Estimates, from a fitted model

Columns: ML-estimated average atomic volume [Å³]; ML-estimated modulus of compression [GPa]
FeGaOP: 13.63 110
AgIrClO5: 14.61 51
LaPt4Te: 19.71 150
K2S4O13: 15.18 15
Ni2PbO2: 13.74 76
SbGeNd: 25.1 75
HfCs3F7: 21.2 25
Cs3Nb3Fe2Se2O16: 16.11 59
HgH10I4N2O: 17.47 13
STaN2: 14.05 100
AgNdTe4: 29.9 44
CdH6N4O2S4: 13.15 14
MgSi (Pm-3m): 18.73 60
Na0.6Li0.4B6S4Br6O8: 20.0 14
Tb2Al6Ge3: 19.43 80
AgDyS2O8: 12.92 67
HgB4Ni3 (P6_3/m): 9.50 200
K1.4Na0.6Mg2Be3F12: 12.16 49
Rb3AlTe3: 41.7 14
Ba3Sc2Zn5O11 (F-43m): 13.93 120
InB5H16Se14N2: 17.26 14
KMnAg3C6N5.88S0.12 (P312): 19.44 21
Ca3Si2P4: 22.1 61
Ni49P33Sr25: 17.11 90